crystal, symmetry, theory, unscreened plasma frequency [eV]
Sn4MnNi3Sr2, #115, ML-DFT-r2SCAN, 3.57